ML-r2SCAN+rVV10 with HSE06 band edges gives the Tl(0001)–polar orthorhombic hafnia-type HfO<sub>2</sub>(100) interface an n-type SBH of 1.46 eV. ML-r2SCAN+rVV10 with HSE06 band edges predicts that Pt(001) on GeO2(101) (rutile structure) has an n-type SBH of 1.10 eV. ML-r2SCAN+rVV10 with HSE06 band edges gives the Au(001)–GaN(10−10) interface an n-type SBH of 1.61 eV. ML-r2SCAN+rVV10 with HSE06 band edges predicts that the Be(0001)–MgF<sub>2</sub>(110) interface has an n-type SBH of 3.21 eV. ML-r2SCAN+rVV10 with HSE06 band edges predicts that the CuPd(110)–rutile-type GeO<sub>2</sub>(101) interface has an n-type SBH of 0.82 eV. ML-r2SCAN+rVV10 with HSE06 band edges gives the In(101)–LiAlO<sub>2</sub>(100) interface an n-type SBH of 2.12 eV. ML-r2SCAN+rVV10 with HSE06 band edges predicts that the Pt<sub>3</sub>Sn(111)–MgF<sub>2</sub>(100) interface has an n-type SBH of 3.07 eV. ML-r2SCAN+rVV10 with HSE06 band edges predicts that the In(101)–β-gallia-type Ga<sub>2</sub>O<sub>3</sub>(010) interface has an n-type SBH of 0.99 eV. ML-r2SCAN+rVV10 with HSE06 band edges predicts that the Mo(110)–Sc<sub>2</sub>O<sub>3</sub>(110) interface has an n-type SBH of 1.67 eV. ML-r2SCAN+rVV10 with HSE06 band edges predicts that the Cu(111)–LiGaO<sub>2</sub>(010) interface has an n-type SBH of 1.77 eV. ML-r2SCAN+rVV10 with HSE06 band edges gives the Os(0001)–AlF<sub>3</sub>(11−20) interface an n-type SBH of 2.42 eV. ML-r2SCAN+rVV10 with HSE06 band edges predicts that Ag(111) on BaWO4(101) (scheelite structure) has an n-type SBH of 2.99 eV. ML-r2SCAN+rVV10 with HSE06 band edges predicts that the RuAl(110)–La-terminated La<sub>2</sub>SiO<sub>5</sub>(010) interface has an n-type SBH of 2.38 eV. ML-r2SCAN+rVV10 with HSE06 band edges gives the Cu(111)–HfGeO<sub>4</sub>(112) interface an n-type SBH of 2.96 eV. ML-r2SCAN+rVV10 with HSE06 band edges gives the Na(110)–AlN(10−10) interface an n-type SBH of 2.50 eV. ML-r2SCAN+rVV10 with HSE06 band edges gives Co(0001) on HfO2(−111) (baddeleyite structure) an n-type SBH of 2.09 eV. ML-r2SCAN+rVV10 with HSE06 band edges predicts that Ir(001) on KCl(110) (rock salt structure) has an n-type SBH of 2.92 eV. ML-r2SCAN+rVV10 with HSE06 band edges gives the CuZn(110)–corundum-type In<sub>2</sub>O<sub>3</sub>(11−20) interface an n-type SBH of -0.44 eV. ML-r2SCAN+rVV10 with HSE06 band edges gives the Pt<sub>3</sub>Sn(111)–HfSiO<sub>4</sub>(100) interface an n-type SBH of 3.18 eV. ML-r2SCAN+rVV10 with HSE06 band edges predicts that the Pd(111)–α-silicon nitride-type Si<sub>3</sub>N<sub>4</sub>(10−10) interface has an n-type SBH of 4.43 eV. ML-r2SCAN+rVV10 with HSE06 band edges predicts that the Rh(001)–polar orthorhombic hafnia-type ZrO<sub>2</sub>(110) interface has an n-type SBH of 2.59 eV. ML-r2SCAN+rVV10 with HSE06 band edges predicts that the Re(0001)–LaPO<sub>4</sub>(001) interface has an n-type SBH of 3.13 eV. ML-r2SCAN+rVV10 with HSE06 band edges gives the Sb(0001)–CaCO<sub>3</sub>(10−14) interface an n-type SBH of 4.00 eV. ML-r2SCAN+rVV10 with HSE06 band edges predicts that Ag(111) on SiO2(100) (rutile structure) has an n-type SBH of 2.09 eV. ML-r2SCAN+rVV10 with HSE06 band edges gives the Cr(110)–LaOCl(001) interface an n-type SBH of 1.39 eV. ML-r2SCAN+rVV10 with HSE06 band edges gives the Sn(100)–LiGaO<sub>2</sub>(100) interface an n-type SBH of 1.62 eV. ML-r2SCAN+rVV10 with HSE06 band edges gives the TiAl(101)–diamond-type C(110) interface an n-type SBH of 4.19 eV. ML-r2SCAN+rVV10 with HSE06 band edges predicts that the Li(110)–tetragonal zirconia-type ZrO<sub>2</sub>(001) interface has an n-type SBH of 0.66 eV. ML-r2SCAN+rVV10 with HSE06 band edges gives the Pd(001)–GaN(11−20) interface an n-type SBH of 1.63 eV. ML-r2SCAN+rVV10 with HSE06 band edges predicts that the CoAl(110)–Na<sub>2</sub>O(111) interface has an n-type SBH of 2.61 eV. ML-r2SCAN+rVV10 with HSE06 band edges predicts that Rh(001) on Y2O3(110) (bixbyite structure) has an n-type SBH of 2.64 eV. ML-r2SCAN+rVV10 with HSE06 band edges gives the Tl(0001)–β-silicon nitride-type Si<sub>3</sub>N<sub>4</sub>(10−10) interface an n-type SBH of 3.64 eV.